Estimates, from a fitted model

ML-estimated coefficient of thermal conductivity [W/(m K)]
ZnCo2Se4, 3.15
AlKS2, 2.34
LuMo2NaO8, 2.81
ordered Ba0.5Ca0.5ZnCdSb2, 1.04
TiCoSb0.95P0.05, 18.5
ordered Rb1.5Cs0.5AgCl3, 0.376
Sb0.8P0.2, 6.1
ZnMoC2 [P63mc], 24.3
TbSbSe2O, 1.54
HS2Tb, 2.18
TbScS3, 1.50
MgAs2Se4, 1.46
Rb2ZrTeO6 [R3], 4.43
EuGdO3, 3.81
TiCuSb, 6.7
orthorhombic SbSe3Y [Pnma, orthorhombic], 0.92